Estimates for ideal, clean interfaces

hexagonal LiPd(0001) on tetragonal In(101) was studied in ML-predicted r2SCAN+rVV10, where its work of separation (WoS) equals 2.3 J m⁻².
CuPd(110) on TiB(101) (FeB structure) was studied in ML-predicted r2SCAN+rVV10 (remark: this method has passed no lab check, and failed one on pairs that react), where its interfacial cleavage energy equals 3.7 J m⁻².
Within ML-predicted r2SCAN+rVV10, cubic Al(111) on trigonal Er2O2Se(0001) (remark: this method failed a lab check: work of separation) is found to have a work of separation (WoS) of 1.2 J m⁻².
Within ML-predicted r2SCAN+rVV10, trigonal Ba5Nb4O15(0001) on tetragonal LaOBr(001) is found to have a work of separation (WoS) of 0.3 J m⁻².